## Y3BiS6 (P21/m), (201) surface
ML-r2SCAN results
specific surface energy: 0.55 J m⁻²

## Be9SiGe2Ir8Rh4 (R3m), (10-11) surface
ML-r2SCAN results
specific surface energy: 2.44 J m⁻²

## Ag<sub>3</sub>BiS<sub>3</sub> (silver bismuth sulfide) (P2<sub>1</sub>/m), (20-1)-oriented surface
ML-r2SCAN+rVV10 results
specific surface energy: 0.47 J m⁻²

## SrCa<sub>7</sub>Ta<sub>3</sub>Te<sub>14</sub> (strontium calcium tantalum telluride) (Cm), (100)-oriented surface
ML-r2SCAN results
specific surface energy: 0.32 J m⁻²